Surrogate-model predictions

{"compound": "P63/mmc CuS(0001)/F-43m Li2AgSb(110)", "method": "ML-estimated r2SCAN+rVV10", "remark": "this method failed a lab check: work of separation", "ideal work of separation (W_sep) [J/m²]": 1.15}
{"compound": "I41/amd Sn(101)/P4/mbm Mo3B2(110)", "method": "ML-estimated r2SCAN+rVV10", "ideal work of separation (W_sep) [J/m²]": 3.18}
{"compound": "Pm-3m ScPt(110)/P3121 GaPO4(10-10)", "method": "ML-estimated r2SCAN+rVV10", "remark": "this method failed a lab check: work of separation", "ideal work of separation (W_sep) [J/m²]": 1.46}
{"compound": "P63/mmc Tc(0001)/P63/mcm Ti5Si3(0001)", "method": "ML-estimated r2SCAN+rVV10", "ideal work of separation (W_sep) [J/m²]": 4.92}
{"compound": "C2/c Cu6Sn5(001)/F-43m GaSb(110)", "method": "ML-estimated r2SCAN+rVV10", "remark": "this method failed a lab check: work of separation", "ideal work of separation (W_sep) [J/m²]": 1.16}
{"compound": "Pm-3m CuAu3(110)/I-42d CuInS2(101)", "method": "ML-estimated r2SCAN+rVV10", "remark": "this method failed a lab check: work of separation", "ideal work of separation (W_sep) [J/m²]": 1.54}
{"compound": "P63/mmc WSe2(0001)/F-43m BP(111)A", "method": "ML-estimated r2SCAN+rVV10", "ideal work of separation (W_sep) [J/m²]": 0.68}
{"compound": "Im-3m W(110) on Fm-3m NdSb(100)", "method": "ML-estimated r2SCAN+rVV10", "ideal work of separation (W_sep) [J/m²]": 2.44}
{"compound": "Cc Cu2SnS3(010)/Cmcm Gd3NbO7(100)", "method": "ML-estimated r2SCAN+rVV10", "ideal work of separation (W_sep) [J/m²]": 1.69}
{"compound": "P21/c Pd7Se2(001)/Cmc21 Bi2GeO5(110)", "method": "ML-estimated r2SCAN+rVV10", "remark": "this method failed a lab check: work of separation", "ideal work of separation (W_sep) [J/m²]": 0.94}
{"compound": "P6/mmm NbAu2(11-20) on I41/amd TiO2(112)", "method": "ML-estimated r2SCAN+rVV10", "remark": "this method failed a lab check: work of separation", "ideal work of separation (W_sep) [J/m²]": 1.42}
{"compound": "Fd-3m LaPt2(110)/P-3m1 SrMg2Bi2(10-11)", "method": "ML-estimated r2SCAN+rVV10", "remark": "this method failed a lab check: work of separation", "ideal work of separation (W_sep) [J/m²]": 1.57}